The numbers that follow are not calculations or measurements: all are machine-learned estimates of what the specified method would give. Some random noise has been added.

Here the interface segregation energy for one In atom in place of a host Si atom at the interface that SiGe(110) forms with WSi$_{2}$ (MoSi2 type) (remark: an idealized interface) is given by ML-r²SCAN as -0.6 eV.
With ML-r²SCAN, the dopant segregation energy (positive if the dopant prefers the semiconductor interior to every interface site) for substitutional S on the Si site in the interfacial region of amorphous Ga$_{0.7}$La$_{0.3}$O$_{1.5}$/Si(001) (remark: an idealized interface; a learned potential made the glass) is about -1.5 eV.
Density functional theory with ML-r2SCAN+rVV10 puts the work of adhesion (energy per area to part the interface into relaxed surfaces, leaving the impurity where the energy is lower) for Pd(001)/Y$_{2}$O$_{3}$(110) with 3.8e14 atoms/cm² of Ti between film and substrate (remark: this method failed a lab check: a work of adhesion's change between two substrates) at about 2.0 J m-2.
The ML-HSE06 prediction for the E_bind for neutral pair from neutral constituents (> 0 is attractive) of a pair made of the B interstitial and the Mo interstitial in zircon-type ZrSiO4 is 1.88 eV.
Turning to a La–Ba defect pair (La_{Ge}–Ba_{Si}) in zinc blende SiGe (ordered arrangement of the alloy atoms), the ML-HSE06 association energy for neutral defects (energy released on pairing) amounts to 1.8 eV.
ML-HSE06 | the (Hf_{i} + Hf_{i}) complex in zinc-blende Si0.5Ge0.5 (ordered alloy structure) | binding energy (neutral defects, isolated defects minus complex) | 1.58 eV
In the ML-HSE06 description of a scandium interstitial defect paired with a germanium atom occupying an indium lattice site in zinc-blende indium phosphide, the binding energy (positive if they attract) (between neutral defects) is -0.1 eV.
In the case of the Tl(0001)/MoSi$_{2}$(001) stack with C at 6.8 atoms per nm² between the layers (remark: this method has passed no lab check, and failed one on pairs that react), the relaxed work of separation (impurity left on the energetically preferred surface) from ML-r2SCAN+rVV10 is about 1.03 J m-2.
Evaluating the incremental interstitial binding energy for a single F interstitial bound to the vacancy-centred In3V cluster in silicon (Si) (remark: all defects neutral) with ML-HSE06 gives 2.9 eV.
Using ML-r²SCAN, we find that the segregation energy (dopant energy at the best interface site minus that inside the semiconductor) for an interface between Gd$_{3}$Si$_{5}$ (AlB2 type with ordered vacancies) and SiGe(110) containing the As_Si substitutional defect (remark: an idealized interface) is about -2.01 eV.
Checked the ML-r²SCAN dopant segregation energy for the ScGe (CrB type)/Si(110) interface with the Nb interstitial (remark: an idealized interface) and got about -2.9 eV.
ML-HSE06 attachment energy (one extra neutral interstitial joining a neutral cluster, positive if bound) for a single Fe interstitial held at the dopant-decorated vacancy S2V in diamond-cubic Ge (Fd-3m): about 2.80 eV.
ML-r²SCAN | a layer of Sb(0001) on a substrate of Mo-terminated SrMoO$_{3}$(001) with 1.86 ML of C sandwiched between them (remark: not checked against measurements) | relaxed separation work (lower of the values for leaving the impurity on the film or on the substrate) | about 0.8 J m-2
ML-r²SCAN puts the dopant segregation energy for an extra B atom between lattice sites at the interface of Ag on Ge(110) (remark: an idealized interface) at -2.3 eV.
In the case of the NiAl(110)/Sc-terminated ScB$_{2}$(11-21) interface after the addition of 2/3 ML of F (remark: this method has passed no lab check, and failed one on pairs that react), the relaxed separation work (lower of the values for leaving the impurity on the film or on the substrate) from ML-r2SCAN+rVV10 is about 0.7 J m-2.
For reference, the ML-r²SCAN best-site segregation energy for an extra Hf atom between lattice sites placed at the Re-on-Si(110) interface (remark: an idealized interface) is about -3.23 eV.
The value we adopt for the ML-r²SCAN dopant segregation energy (best interface site relative to the semiconductor interior, negative if the interface is preferred) of substitutional As on the Si site at the plane of contact between V and SiGe(110) (remark: an idealized interface) is -1.2 eV.
